Estimates for ideal, clean interfaces

Calculations on the ScGe$_2$ (010) (Cmcm)/In (001) (I4/mmm) interface with surrogate r2SCAN+rVV10 yield a work of separation of 1.58 J/m2. Calculations on the Zr$_2$InN (0001) (P6$_3$/mmc)/Sr$_2$Ru$_3$O$_{10}$ (10$\bar{1}$) (C2/m) interface with surrogate r2SCAN+rVV10 yield a work of separation of 7.07 J/m2. With surrogate r2SCAN+rVV10, we obtain for P63/mmc Co(0001) on R-3m KLuS2(10-11) (remark: this method failed a lab check: work of separation) a work of separation of 1.04 J/m2. With surrogate r2SCAN+rVV10, we obtain for the GaSe (0001) (P$\bar{6}$m2)/BP (111)B (F$\bar{4}$3m) interface a work of separation of 0.26 J/m2. Calculations on I4/mmm BaO2(001) on I-42d CuAlTe2(001) with surrogate r2SCAN+rVV10 yield a work of separation of 0.48 J/m2. With surrogate r2SCAN+rVV10, we obtain for the Ac$_2$O$_3$ (01$\bar{1}$1) (P$\bar{3}$m1)/ZnO (11$\bar{2}$0) (P6$_3$mc) interface a work of separation of 1.69 J/m2. With surrogate r2SCAN+rVV10, we obtain for the TiS$_3$ (001) (P2$_1$/m)/KAlF$_4$ (001) (P4/mbm) interface a work of separation of 0.14 J/m2. Calculations on the FeB (210) (Pnma)/SiS$_2$ (010) (Ibam) interface with surrogate r2SCAN+rVV10 (remark: this method failed a lab check: work of separation) yield a work of separation of 0.48 J/m2. With surrogate r2SCAN+rVV10, we obtain for Cmcm ZrGe2(010) on Im-3m Nb(110) a work of separation of 4.48 J/m2. Calculations on the FeRh (100) (Pm$\bar{3}$m)/BaTiO$_3$ (100) (P4mm) interface with surrogate r2SCAN+rVV10 (remark: this method failed a lab check: work of separation) yield a work of separation of 2.44 J/m2. With surrogate r2SCAN+rVV10, we obtain for Fm-3m Cu(100) on Fd-3m MgIn2S4(100) (remark: this method failed a lab check: work of separation) a work of separation of 1.43 J/m2. Calculations on the Pt (111) (Fm$\bar{3}$m)/Cs$_2$TeCl$_6$ (111) (Fm$\bar{3}$m) interface with surrogate r2SCAN+rVV10 (remark: this method failed a lab check: work of separation) yield a work of separation of 0.52 J/m2. With surrogate r2SCAN+rVV10, we obtain for the PtCoO$_2$ (01$\bar{1}$2) (R$\bar{3}$m)/Ni$_3$S$_2$ (01$\bar{1}$2) (R32) interface a work of separation of 2.09 J/m2. Calculations on the NbC (100) (Fm$\bar{3}$m)/V$_8$N (100) (P4$_2$/mnm) interface with surrogate r2SCAN+rVV10 yield a work of separation of 4.32 J/m2. Calculations on the ScSb (100) (Fm$\bar{3}$m)/K$_2$Te (111) (Fm$\bar{3}$m) interface with surrogate r2SCAN+rVV10 (remark: this method failed a lab check: work of separation) yield a work of separation of 0.26 J/m2. Calculations on CuPd(110) on AlN(10−10) (wurtzite structure) with surrogate r2SCAN+rVV10 (remark: this method failed its lab check) yield a work of separation of 2.47 J/m2. Calculations on I4/m Zr5Te4(110) on Pm-3m HoTl(100) with surrogate r2SCAN+rVV10 yield a work of separation of 1.77 J/m2. Calculations on K(110) on NbSi2(0001) (C40 structure) with surrogate r2SCAN+rVV10 (remark: this method has passed no lab check, and failed one on pairs that react) yield a work of separation of 0.93 J/m2. With surrogate r2SCAN+rVV10, we obtain for the TaC (100) (Fm$\bar{3}$m)/TbHg (111) (Pm$\bar{3}$m) interface a work of separation of 2.21 J/m2. Calculations on the Mo$_2$N (101) (I4$_1$/amd)/FePt (101) (P4/mmm) interface with surrogate r2SCAN+rVV10 yield a work of separation of 4.22 J/m2. With surrogate r2SCAN+rVV10, we obtain for the Nb$_3$B$_4$ (101) (Immm)/Au (110) (Fm$\bar{3}$m) interface a work of separation of 3.5 J/m2. Calculations on the ScNbO$_4$ (11$\bar{1}$) (P2/c)/ScTaO$_4$ (11$\bar{1}$) (P2/c) interface with surrogate r2SCAN+rVV10 yield a work of separation of 2.46 J/m2. Calculations on P63/mmc MnAs(10-10) on P42/nmc ZrO2(001) with surrogate r2SCAN+rVV10 (remark: this method failed a lab check: work of separation) yield a work of separation of 0.67 J/m2. With surrogate r2SCAN+rVV10, we obtain for the K$_3$P (10$\bar{1}$0) (P6$_3$/mmc)/LaYO$_3$ (110) (Pnma) interface a work of separation of 1.02 J/m2. Calculations on the Zr (0001)/polar orthorhombic hafnia-structured HfO$_2$ (110) interface with surrogate r2SCAN+rVV10 (remark: this method failed a lab check: a work of adhesion's change between two substrates) yield a work of separation of 2.43 J/m2. With surrogate r2SCAN+rVV10, we obtain for the BaAg$_5$ (10$\bar{1}$0) (P6/mmm)/Mg$_2$SiO$_4$ (100) (Pnma) interface (remark: this method failed a lab check: work of separation) a work of separation of 1.51 J/m2. With surrogate r2SCAN+rVV10, we obtain for Cmcm FeAl6(001) on Im-3m V(110) a work of separation of 3.82 J/m2. Calculations on P-3m1 Ti2O(01-11) on Fd-3m LaPt2(111) with surrogate r2SCAN+rVV10 yield a work of separation of 2.65 J/m2. With surrogate r2SCAN+rVV10, we obtain for R-3m AgInO2(01-12) on I-42d AgGaS2(110) a work of separation of 0.81 J/m2. With surrogate r2SCAN+rVV10, we obtain for the Nb (110) (Im$\bar{3}$m)/Ge$_3$N$_4$ (10$\bar{1}$0) (P31c) interface (remark: this method failed a lab check: work of separation) a work of separation of 4.44 J/m2. With surrogate r2SCAN+rVV10, we obtain for the CsPbCl$_3$ (100) (Pm$\bar{3}$m)/Bi$_2$GeO$_5$ (100) (Cmc2$_1$) interface a work of separation of 0.59 J/m2. Calculations on Pm-3n V3Sn(110) on P6/mmm TiB2(10-11) with surrogate r2SCAN+rVV10 yield a work of separation of 5.07 J/m2.